Estimates for ideal, clean interfaces

At the surrogate r2SCAN+rVV10 level, chromium aluminum carbide (0001) (P6_3/mmc)/lanthanum oxyfluoride (101) (P4/nmm) (remark: this method failed a lab check: work of separation) shows a work of separation of 1.08 J/m².
According to surrogate r2SCAN+rVV10, neodymium hexaboride (111) (Pm-3m)/barium titanate (010) (Amm2) (remark: this method failed a lab check: work of separation) has a work of separation of 1.16 J/m².
According to surrogate r2SCAN+rVV10, R-3m KNdS2(10-14) on P63mc BeO(10-10) has a work of separation of 0.78 J/m².
According to surrogate r2SCAN+rVV10, Pm-3m ScPt3(111) on Pm-3m ScPd3(111) has a work of separation of 4.23 J/m².
According to surrogate r2SCAN+rVV10, platinum diarsenide (110) (Pa-3)/NaInSe2(10-14) (R-3m) has a work of separation of 0.63 J/m².
According to surrogate r2SCAN+rVV10, ScPd3(111) (Pm-3m)/strontium manganite (111) (Pm-3m) (remark: this method failed a lab check: work of separation) has a work of separation of 2.72 J/m².
According to surrogate r2SCAN+rVV10, Pm-3m HoMg(110) on I4/mmm In(001) has a work of separation of 1.98 J/m².
According to surrogate r2SCAN+rVV10, Ni2In3(0001) (P-3m1)/ZrPtGe(001) (Pnma) has a work of separation of 2.53 J/m².
At the surrogate r2SCAN+rVV10 level, P213 RhSi(100) on R-3 MgPSe3(0001) (remark: this method failed a lab check: work of separation) shows a work of separation of 0.64 J/m².
At the surrogate r2SCAN+rVV10 level, SrAg5(10-10) (P6/mmm)/ruthenium aluminide (100) (Pm-3m) shows a work of separation of 2.82 J/m².
At the surrogate r2SCAN+rVV10 level, P21/m V2O5(001) on P63mc PbI2(0001) shows a work of separation of 0.17 J/m².
According to surrogate r2SCAN+rVV10, R-3m Sb(01-15) on P4/mmm TiAl(101) has a work of separation of 1.73 J/m².